Estimates, from a fitted model

Columns: ML-estimated Debye temperature Θ_D [kelvin]; ML-estimated room-temperature thermal conductivity [W m⁻¹ K⁻¹]; ML-estimated rigidity modulus [GPa]
Ir<sub>0.58</sub>Rh<sub>0.36</sub>Se<sub>1.84</sub>Li<sub>0.16</sub>: 246, 2.23, 43.5
Ni3NbAl2C2: 465, 18.8, 85
CoNd₂Si₂: 325, 2.82, 49.1
MgPd<sub>2</sub>Zr: 226, 17.2, 30.4
SmFe11Ti: 387, 12.0, 66
Pd<sub>2</sub>AlLu<sub>2</sub>: 219, 19.5, 37.5
OOs2: 321, 33.3, 115
K<sub>4</sub>Sr<sub>4</sub>SiMo<sub>6</sub>O<sub>26</sub>: 303, 1.47, 21.5
Al<sub>2</sub>S: 465, 26.4, 37.5
VAs<sub>4</sub>: 314, 4.10, 50
LaGa<sub>1.8</sub>In<sub>0.2</sub>Ir<sub>3</sub>: 319, 13.3, 81
Ti<sub>6</sub>SiB<sub>4</sub>Al: 726, 26.5, 131
Mn<sub>3</sub>Rb<sub>2</sub>Se<sub>4</sub>: 176, 1.36, 11.7
AlW<sub>5</sub>B<sub>2</sub> (I4/mcm, no. 140): 419, 23.0, 159
Ag<sub>3</sub>Mg<sub>3</sub>Eu<sub>3</sub>Sb<sub>5</sub>: 206, 1.53, 25.6
CuV: 397, 34.8, 60
CuCsGeTe<sub>3</sub>: 149, 0.68, 10.6
Pd<sub>3</sub>Tl<sub>2</sub>: 198, 15.5, 30.1
Au<sub>0.97</sub>Ru<sub>0.03</sub>: 163, 129, 28.2
Na2MgI4: 153, 0.65, 8.5
Gd<sub>2</sub>OSi<sub>8</sub>: 419, 4.89, 57
Li<sub>3</sub>H<sub>2</sub>RuO<sub>6</sub> (P2<sub>1</sub>/m, no. 11): 360, 2.77, 17.8
Ir0.94Pt0.06Te2: 201, 8.0, 37.3
In<sub>2</sub>CeSb<sub>3</sub>: 198, 1.88, 26.7
Pt<sub>3</sub>Gd<sub>5</sub>O: 192, 3.27, 35.3
Ga<sub>8</sub>Mn<sub>4</sub>Hf: 345, 9.2, 63
NaAl0.98Ga0.02Si: 376, 4.05, 22.6
Cs3Hf2N2F5: 235, 1.18, 27.2
Ti0.1V0.9C: 924, 24.3, 200
Y<sub>3</sub>Si<sub>2</sub>Ni<sub>6</sub>: 382, 9.3, 62
Ti<sub>0.98</sub>Au<sub>0.02</sub> (Im-3m, no. 229): 341, 16.0, 36.3
LaMnS<sub>5</sub>TmZn: 277, 1.11, 34.2